Surrogate-model predictions

formula & theory & remark & work of separation [J/m²] \\
\hline
HfSiO4(100) (zircon structure) covered by RuAl(110) & surrogate r2SCAN+rVV10 & this method failed a lab check: a work of adhesion's change between two substrates & 1.01 \\
LuPd(110)/SnSe2(0001) stack & surrogate r2SCAN+rVV10 & this method failed a lab check: work of separation & 2.45 \\
P-6m2 WC(11-20) on R-3c InF3(01-12) & surrogate r2SCAN+rVV10 & this method failed a lab check: work of separation & 2.02 \\
MgB2(0001)/Be(10-11) stack & surrogate r2SCAN+rVV10 & - & 4.37 \\
NiSb(10-11)/YH2(111) stack & surrogate r2SCAN+rVV10 & - & 1.98 \\
YIr2(111)/NbGa3(001) stack & surrogate r2SCAN+rVV10 & - & 3.45 \\
Ba3V2O8(0001)/LaOCl(001) stack & surrogate r2SCAN+rVV10 & - & 0.26 \\
CuAl2(101)/NaCl(100) stack & surrogate r2SCAN+rVV10 & this method failed a lab check: work of separation & 0.27 \\
P6/mmm YbSi2(11-21) on Pbam Ti9Se2(010) & surrogate r2SCAN+rVV10 & - & 2.32 \\
PtAl(100)/HfO2(001) (Pbca) stack & surrogate r2SCAN+rVV10 & this method failed a lab check: work of separation & 1.65 \\
Mo3Si(100)/TiRe(100) stack & surrogate r2SCAN+rVV10 & - & 6.01 \\
FePt(001)/YbSi2(11-20) stack & surrogate r2SCAN+rVV10 & - & 3.47 \\
NiAs(10-10)/HgCdO2(100) stack & surrogate r2SCAN+rVV10 & this method failed a lab check: work of separation & 0.66 \\
CaAg(010)/NbAu2(11-20) stack & surrogate r2SCAN+rVV10 & - & 2.28 \\
HgIn(10-14)/CsCuO(110) stack & surrogate r2SCAN+rVV10 & this method failed a lab check: work of separation & 0.46 \\
WC(10-10)/CuAlTe2(110) stack & surrogate r2SCAN+rVV10 & this method failed a lab check: work of separation & 1.4 \\